Rough figures, taken from calculations and perturbed at random.

Estimated work of separation per unit area for Pm-3m TmMg(100) on Fm-3m Ag(100) (approximate r2SCAN+rVV10): about 2.7 J m⁻².
If approximate r2SCAN+rVV10 is used for Pm-3n Nb3Te(100) on I41/amd YSi2(001), the resulting work of separation per unit area is 2.69 J m⁻².
Approximate r2SCAN+rVV10 predicts the work of separation per unit area for orthorhombic Ru4Si3(001) on an orthorhombic Cr3C(011) substrate to be about 5.77 J m⁻².
If you need the interface separation energy for the Zn(0001)–TiO2-ended cubic perovskite-structured SrTiO3(001) interface (remark: this method failed a lab check: a work of adhesion's change between two substrates), approximate r2SCAN+rVV10 gives about 0.65 J m⁻².
If approximate r2SCAN+rVV10 is used for cubic HoS(100) on a monoclinic HgCdO2(11-1) substrate (remark: this method failed a lab check: work of separation), the resulting work of separation per unit area is about 2.9 J m⁻².
If you need the work of separation per unit area for cubic GaP(110) on an orthorhombic SrN6(001) substrate, approximate r2SCAN+rVV10 gives about 0.64 J m⁻².
